| compound | space group | method | modulus of rigidity [GPa] |
|---|---|---|---|
| Sn5SbP4 | R-3m | ML-r2SCAN meta-GGA | 41.8 |
| K8Zn3GeSb2P3 | P-1 | ML-r2SCAN meta-GGA | 10.4 |
| monoclinic ZrTa₂Te₆ | C2/m | ML-r2SCAN+rVV10 | 22.3 |
| Au2BiSe | P4/mmm | ML-r2SCAN+rVV10 | 17.2 |
| cubic V₃Al₂C | P4₁32 | ML-r2SCAN meta-GGA | 140 |
| orthorhombic Na₂LiSi | Cmcm | ML-r2SCAN meta-GGA | 13.7 |
| cubic CuPd₂S₄ | Fd-3m | ML-r2SCAN meta-GGA | 30.7 |
| triclinic K₂AgPS₄ | P-1 | ML-r2SCAN+rVV10 | 10.5 |
| Pt5AlSe | P4/mmm | ML-r2SCAN meta-GGA | 50 |
| hexagonal La₃IrAl₃In₂ | P-62m | ML-r2SCAN meta-GGA | 37.3 |
| orthorhombic HfPtV₂ | Cmcm | ML-r2SCAN meta-GGA | 78 |
| trigonal Nb₂Cu₅Ni₂Pd₁₈Pt | P3 | ML-r2SCAN meta-GGA | 61 |